# Surrogate-model predictions for known or invented materials (not simulated directly)

an ML model of a dielectric-dependent hybrid with spin–orbit coupling run on BaHf0.75Ti0.25O3/LaAl0.5Y0.5O3 on SrGeO3(001) (remark: this method failed a lab check) finished: CBO (LaAl0.5Y0.5O3 relative to BaHf0.75Ti0.25O3) = 2.33 eV
an ML model of a dielectric-dependent hybrid with spin–orbit coupling run on β-Al1.5Ga0.5O3/β-Al0.5In0.25Ga1.25O3 on β-AlGaO3(010) (remark: this method failed a lab check) finished: CBO (β-Al0.5In0.25Ga1.25O3 relative to β-Al1.5Ga0.5O3) = -1.37 eV